Note: every value here is a machine-learned estimate of the named method's result; none was calculated or measured. Some random noise has been added.

In the surrogate r2SCAN+rVV10 description of the Ru(0001)/BaSO4(100) (baryte structure) interface with 1.0e15 atoms/cm² of F (remark: this method failed a lab check: a work of adhesion's change between two substrates), the relaxed separation energy per unit area is 0.92 J/m².
Estimated neutral complex binding energy for one Sr atom in place of a host Si atom next to Ti occupying one Si site in silicon (surrogate HSE06): 2.8 eV.
This section concerns an interstitial Zn atom paired with one Na atom in an interstitial position at nearest-neighbour distance in cubic BN, whose neutral-pair binding energy in surrogate HSE06 is 2.4 eV.
In surrogate r2SCAN+rVV10, the relaxed separation work associated with Rh(111) on SiO2(111) (α-cristobalite structure) with Mn at a dose of 1.2e15 cm^-2 trapped beneath the film (remark: this method failed a lab check: a work of adhesion's change between two substrates) is 1.5 J/m².
With exchange and correlation described by surrogate r2SCAN, the segregation energy (energy change on moving the dopant from inside the semiconductor to its most stable interface site) for the Ni interstitial at the interface of Si(111) with an overlayer of V3Sn (remark: an idealized interface) is -2.01 eV.
With exchange and correlation described by surrogate r2SCAN+rVV10, the interfacial work of separation (both surfaces relaxed, impurity retained by the one that binds it more strongly) for the Sb(0001)/ζ-Fe2N-type W2C(111) stack with 12.2 atoms/nm² of H between the layers (remark: this method has passed no lab check, and failed one on pairs that react) is about 0.6 J/m².
Here the interstitial trapping energy for a cluster of three Mg substituted next to a vacancy in Ge (Fd-3m) with interstitial Ni attached (remark: all defects neutral) is given by surrogate HSE06 as 1.71 eV.
The surrogate HSE06 value of the binding energy (cost of moving the two defects far apart, all species neutral) for the first-neighbour pair formed by substitutional Mn on the Ge site and substitutional Pd on the Ge site in Ge (Fd-3m) is 0.20 eV.
The energy of segregation (dopant at the optimal interface site minus dopant in the semiconductor) that surrogate r2SCAN assigns to the VGe2 (CrSi2 type)/Si(001) heterointerface hosting Sn occupying one Si site (remark: an idealized interface) is about -0.69 eV.
Using surrogate r2SCAN, we find that the interfacial segregation energy for the Mn interstitial sitting between the YGe film and the Si(001) surface (remark: an idealized interface) is about -2.5 eV.
Q: What is the surrogate HSE06 pair dissociation energy (energy needed to split the neutral pair into isolated neutral defects) for Pd substituting for Ti in the first coordination shell of the In_Ti substitutional defect in tetragonal SrTiO3? A: 0.1 eV.
Checked the surrogate HSE06 defect-pair binding energy for a single Co atom replacing Si and a substitutional Sn atom side by side in silicon (remark: all defects neutral) and got about 0.0 eV.
